Estimated by a model fitted to DFT

ML-HSE06 predicts that one Mo atom in place of a host Zn atom and the Li interstitial on neighbouring sites in wurtzite ZnO (remark: shallow levels aren't counted) has a position of the +3/+2 level above the VBM of 1.34 eV.